Learned estimates of DFT results for materials that may not exist (not calculations).

[ML-r2SCAN+rVV10 shifted to the HSE06 gap] CsBi2Se3 (Pnma): 589 nm birefringence = 0.81
[ML-r2SCAN+rVV10 shifted to the HSE06 gap] C₁₀H₁₇N₃O₄ (P2₁): 589 nm birefringence = 0.141
[ML-r2SCAN shifted to the HSE06 gap] AgAs(SeO₄)₂ (P-1): 589 nm birefringence = 0.144
[ML-r2SCAN+rVV10 shifted to the HSE06 gap] Sb₂CNH₃F₁₄ (P2₁/m): 589 nm birefringence = 0.0221
[ML-r2SCAN shifted to the HSE06 gap] KAlZnH6 (P312): 589 nm birefringence = 0.082
[ML-r2SCAN+rVV10 shifted to the HSE06 gap] ZnSb₂ (P4₁2₁2): 589 nm birefringence = 0.203
[ML-r2SCAN+U+rVV10 shifted to the HSE06 gap] Ga₄C₂O₁₃ (P2): 589 nm birefringence = 0.079
[ML-r2SCAN shifted to the HSE06 gap] AcScO₃ (Pnma): 589 nm birefringence = 0.0220
[ML-r2SCAN+rVV10 shifted to the HSE06 gap] Ba₂SbI (R-3m): 589 nm birefringence = 0.111
[ML-r2SCAN shifted to the HSE06 gap] RbSbF6 (R-3): 589 nm birefringence = 0.0076
[ML-r2SCAN shifted to the HSE06 gap] Mg₂ScNi₂F₁₁ (Cmcm): 589 nm birefringence = 0.0223
[ML-r2SCAN+rVV10 shifted to the HSE06 gap] Ca₄SnAs₄ (P4₂/nmc): 589 nm birefringence = 0.182
[ML-r2SCAN+U shifted to the HSE06 gap] RbLiFe(PO₄)F (Pnma): 589 nm birefringence = 0.0098
[ML-r2SCAN+U shifted to the HSE06 gap] MnCrGeO₆ (P4₂nm): 589 nm birefringence = 0.173
[ML-r2SCAN+rVV10 shifted to the HSE06 gap] C6H14Cl2MnTa2O4 (P21): 589 nm birefringence = 0.057
[ML-r2SCAN+rVV10 shifted to the HSE06 gap] Au₂LaSbSe₄ (P1): 589 nm birefringence = 0.70
[ML-r2SCAN+rVV10 shifted to the HSE06 gap] Cs2SnSb2Se9 (P21): 589 nm birefringence = 0.60
[ML-r2SCAN+U shifted to the HSE06 gap] PbCo(CSe₃)₂ (R-3): 589 nm birefringence = 0.96
[ML-r2SCAN+rVV10 shifted to the HSE06 gap] C24H20CuNa (I-42m): 589 nm birefringence = 0.062
[ML-r2SCAN shifted to the HSE06 gap] Rb₂MgNb₅NO₁₃ (Cm): 589 nm birefringence = 0.106
[ML-r2SCAN+rVV10 shifted to the HSE06 gap] RbCaNCl₆ (P312): 589 nm birefringence = 0.097
[ML-r2SCAN+rVV10 shifted to the HSE06 gap] Ba3Sr4Ce3Ga3Bi4S22 (P-1): 589 nm birefringence = 0.086
[ML-r2SCAN+rVV10 shifted to the HSE06 gap] C16H15N2O3P (P-1): 589 nm birefringence = 0.38
[ML-r2SCAN+U shifted to the HSE06 gap] ZnFeTi(AsO₄)₃ (R3c): 589 nm birefringence = 0.0161
[ML-r2SCAN+rVV10 shifted to the HSE06 gap] C₁₃H₁₅ClMnO₃ (P-1): 589 nm birefringence = 0.153
[ML-r2SCAN+rVV10 shifted to the HSE06 gap] C₄Br₆F₄Li₂N₂O₁₁Se₄ (P-1): 589 nm birefringence = 0.28
[ML-r2SCAN shifted to the HSE06 gap] NiIO₄ (P2₁/c): 589 nm birefringence = 0.228
[ML-r2SCAN+U shifted to the HSE06 gap] Sr8LiGd4Ag3O24 (P-1): 589 nm birefringence = 0.47
[ML-r2SCAN shifted to the HSE06 gap] CsGaP2 (P-421m): 589 nm birefringence = 0.43
[ML-r2SCAN+rVV10 shifted to the HSE06 gap] Ag3SmNp2Te6 (C2/m): 589 nm birefringence = 0.48
[ML-r2SCAN+rVV10 shifted to the HSE06 gap] C₁₂H₁₃FN₂O (Pmn2₁): 589 nm birefringence = 0.27
[ML-r2SCAN+rVV10 shifted to the HSE06 gap] ordered TlI₀.₅Cl₀.₅ (P4/mmm): 589 nm birefringence = 0.0112